Machine-learning estimates, not calculations

Q: What does ML-estimated r2SCAN+rVV10 give for P4/mcc NbTe4(100) covered by Pm-3n W(110)?
A: The work of separation is 2.32 J/m².

Q: What does ML-estimated r2SCAN+rVV10 give for Fm-3m Cu(100) covered by Im-3m Mo(110)?
A: The work of separation is 4.29 J/m².

Q: What does ML-estimated r2SCAN+rVV10 give for Pnma LaBO3(101) on I-42m NiSi3P4(100)?
A: The work of separation is 0.61 J/m².

Task: estimate the ML-estimated r2SCAN+rVV10 result for P63/mmc MoTe2(0001) covered by Fm-3m K2Pt(111).
Answer: work of separation 0.33 J/m²